Estimates, from a fitted model

# ML-estimated bulk modulus [gigapascals]; ML-estimated thermal conductivity [W/mK]; ML-estimated formation enthalpy [eV/atom]; ML-estimated volume per atom [Å³]
K₂ZnC₂O₆ = 50.1, 1.85, -1.9, 12.64
Fe₁.₃Ta₀.₀₁₈Al₀.₅₈₂Ga₀.₁ = 145, 12.5, -0.22, 12.43
Sr2YZn3O7 = 112, 2.52, -2.7, 13.80
CeCoSi₅ = 120, 10.2, -0.51, 16.28
SrReH₉ = 26.5, 2.23, -0.22, 9.66
Rb₅H₈Se₃N₃O₁₁ = 20.4, 0.76, -1.1, 15.14
SrNiGe₃ = 77, 28.6, -0.48, 19.12
SbPO = 24.0, 5.1, -0.9, 20.8
Al₁.₉₆CdGa₀.₀₄Se₄ (I4̄) = 43.5, 1.72, -1.0, 25.3
RbAlPbI₆ = 10.1, 0.320, -1.0, 43.1
Ge₀.₁₁Sn₀.₈₉Te = 37.2, 1.55, -0.30, 31.2
In₂N₃ = 145, 19.2, 0.18, 13.51
Li₂CuCF₈ = 30.1, 1.77, -2.5, 11.15
Rh3Si7 = 178, 15.0, -0.48, 14.50
Fe₀.₉₇Bi₀.₁Sb₁.₈₉As₀.₀₂O₄ = 49.4, 2.07, -1.5, 15.58
Sr₅Bi₃S (I4/mcm) = 37.9, 0.75, -1.3, 34.4
NH₄Eu₄O₆I = 74, 3.13, -2.3, 13.50
YCoGa = 86, 6.8, -0.51, 18.16
Zr₂N = 164, 27.8, -1.4, 16.03
ordered Cs₁.₅Li₀.₅O = 20.7, 0.91, -1.4, 26.6
Rh₂NiGe = 216, 15.7, -0.41, 13.01
As₂CSe = 15.3, 4.52, 0.37, 23.0
PtPd₂ = 227, 68, -0.02, 14.80
CeSSi = 78, 3.02, -1.6, 22.3